Machine-learning estimates:

ML-r2SCAN meta-GGA run on Ba₄Sr₃In (Pbcm) finished: absorption of a small sphere in water (400 to 700 nm) = 47.4 μm²/μm³
ML-r2SCAN meta-GGA run on Fe₄NiSb₄Os₂Rh (Cmmm) finished: absorption of a small sphere in water (400 to 700 nm) = 13.4 μm²/μm³
ML-r2SCAN meta-GGA run on Sr4YTm3In4Ir8 (P-4) finished: absorption of a small sphere in water (400 to 700 nm) = 18.7 μm²/μm³
ML-r2SCAN meta-GGA run on Y₄Sc₆Co₁₀Sn₁₀C₅ (Cmce) finished: absorption of a small sphere in water (400 to 700 nm) = 13.7 μm²/μm³
ML-r2SCAN meta-GGA run on Y2Mg3ZnFe4 (P-4m2) finished: absorption of a small sphere in water (400 to 700 nm) = 18.6 μm²/μm³
ML-r2SCAN meta-GGA run on MgInCu₂Sn₄ (P312) finished: absorption of a small sphere in water (400 to 700 nm) = 8.22 μm²/μm³
ML-r2SCAN meta-GGA run on ZrAg₂Ga (P6₃/mmc) finished: absorption of a small sphere in water (400 to 700 nm) = 13.5 μm²/μm³
ML-r2SCAN meta-GGA run on HfGe₃Mo₂IrRh₂ (P6/mmm) finished: absorption of a small sphere in water (400 to 700 nm) = 10.7 μm²/μm³
ML-r2SCAN meta-GGA run on Mg₂AgW₈ (P4/mmm) finished: absorption of a small sphere in water (400 to 700 nm) = 10.7 μm²/μm³
ML-r2SCAN meta-GGA run on Y3O4B4C3 (Pma2) finished: absorption of a small sphere in water (400 to 700 nm) = 11.2 μm²/μm³
ML-r2SCAN meta-GGA run on CoRh6Pd (C2/m) finished: absorption of a small sphere in water (400 to 700 nm) = 7.43 μm²/μm³
ML-r2SCAN meta-GGA run on Au₈Ge₂As (Immm) finished: absorption of a small sphere in water (400 to 700 nm) = 15.0 μm²/μm³
ML-r2SCAN meta-GGA run on Hf₂ZrPd (P4/mmm) finished: absorption of a small sphere in water (400 to 700 nm) = 17.7 μm²/μm³
ML-r2SCAN meta-GGA run on Ca2Hf2Sn (I4/mmm) finished: absorption of a small sphere in water (400 to 700 nm) = 21.0 μm²/μm³
ML-r2SCAN meta-GGA run on Sc₆As₂PS₃ (C2/m) finished: absorption of a small sphere in water (400 to 700 nm) = 12.0 μm²/μm³
ML-r2SCAN meta-GGA run on Ga₆Ni₃Sn₁₀Pt (P6₃/mmc) finished: absorption of a small sphere in water (400 to 700 nm) = 9.2 μm²/μm³
ML-r2SCAN meta-GGA run on Sr₁₁SiRh₅Au (P4mm) finished: absorption of a small sphere in water (400 to 700 nm) = 27.5 μm²/μm³
ML-r2SCAN meta-GGA run on Ba₄Sr₂Au (C2/m) finished: absorption of a small sphere in water (400 to 700 nm) = 55.9 μm²/μm³
ML-r2SCAN+rVV10 run on MgGaTe₃ (P2₁/m) finished: absorption of a small sphere in water (400 to 700 nm) = 12.2 μm²/μm³
ML-r2SCAN meta-GGA run on Co₃Al₂Si₂ (R3m) finished: absorption of a small sphere in water (400 to 700 nm) = 17.5 μm²/μm³
ML-r2SCAN meta-GGA run on La₂Pd₂Cu₃ (C2/m) finished: absorption of a small sphere in water (400 to 700 nm) = 18.6 μm²/μm³
ML-r2SCAN+rVV10 run on Rh14H16PtS6 (P-1) finished: absorption of a small sphere in water (400 to 700 nm) = 19.1 μm²/μm³
ML-r2SCAN meta-GGA run on BiRhO (P4/nmm) finished: absorption of a small sphere in water (400 to 700 nm) = 13.1 μm²/μm³
ML-r2SCAN meta-GGA run on Zr2TaS (P4/mmm) finished: absorption of a small sphere in water (400 to 700 nm) = 15.3 μm²/μm³